Calculated results with some random noise added

* zinc oxide ZnO, vacancy–lithium complex (V(Zn)–Li(Zn)): approximate HSE06 (remark: Li_Zn probably holds its hole too weakly here) binding energy of the complex (positive if bound) for (Li(Zn)–V(Zn))′′ from Li(Zn)′ + V(Zn)′ -0.17 eV
* indium gallium zinc oxide InGaZnO4 (space group P2/m, monoclinic), magnesium–fluorine complex (Mg(Zn)–F(O)), ordered alloy: approximate HSE06 binding energy of the complex (positive if bound) for neutral defects 0.27 eV